Estimated by a model fitted to DFT

Calculations on the Cu-on-Hf substitution paired with one Zr atom in place of a host Hf atom at nearest-neighbour distance in monoclinic HfO2 (space group P21/c) with ML-predicted HSE06 yield a binding energy (positive if they attract) (Fermi level at the conduction band's bottom) of 0.04 eV.
Calculations on the C_i defect in the first coordination shell of Ni at an interstitial site in silicon with ML-HSE06 yield a pair binding energy at total charge +1 of 0.73 eV.
Calculations on an interstitial Fe atom complexed with an interstitial vanadium atom in wurtzite GaN with estimated HSE06 yield a pairing energy (isolated defects minus complex) for Fermi level in the middle of the gap of -0.23 eV.
Calculations on one P atom in place of a host Zr atom directly beside Sr at a site normally held by Hf in HfZrO4 (space group Pc) (an ordered alloy) with ML-HSE06 yield a binding energy (positive if they attract) (P_Zr(+1) + Sr_Hf(-2) → P_Zr–Sr_Hf(-1)) of 1.08 eV.
With estimated HSE06, we obtain for the nearest-neighbour configuration of a single Cr interstitial and one Fe atom in an interstitial position in 3C-SiC a Fermi-level-dependent binding energy at mid-gap of 0.44 eV.
With surrogate HSE06, we obtain for Cl substituting for O in the first coordination shell of a single O interstitial in α-Al2O3 a binding energy (Fermi level at the conduction band's bottom) of 0.94 eV.
With estimated HSE06, we obtain for a F_Te substitution beside Cl on the Te site in sphalerite-type CdTe a binding energy evaluated at the conduction band's bottom of 0.59 eV.
Calculations on Sn in place of one Zr atom beside a Se atom occupying an O site in monoclinic ZrO2 with ML-predicted HSE06 yield a binding energy (positive if they attract) (Se_O(+4) + Sn_Zr(0) → Se_O–Sn_Zr(+4)) of 0.43 eV.
Calculations on the Be_Ga substitutional defect next to one B atom in place of a host Ga atom in zinc-blende GaP (space group F-43m) with ML-HSE06 yield a fixed-charge binding energy for B_Ga(0) + Be_Ga(-1) → B_Ga–Be_Ga(-1) of -0.07 eV.
With ML-predicted HSE06, we obtain for a single C interstitial immediately neighbouring O on the C sublattice in diamond a binding energy (positive if they attract) (O_C(+1) + C_i(+1) → O_C–C_i(+2)) of 3.81 eV.
Calculations on Nb on the Y site paired with Ti in place of one Y atom in bixbyite Y2O3 with estimated HSE06 yield a binding energy for all-neutral constituents of 0.29 eV.
Calculations on a complex of a Li atom occupying a Zn site and Si on the O site in InGaZnO4 (space group P2/m) (an ordered alloy) with surrogate HSE06 yield a binding energy in the neutral charge state of 2.24 eV.